{"formula": "AgAl6Sn2", "sg": "C2/m", "xc": "ML-r2SCAN meta-GGA", "imaginary dielectric function ε2 (interband only) at 2 eV": 28.2}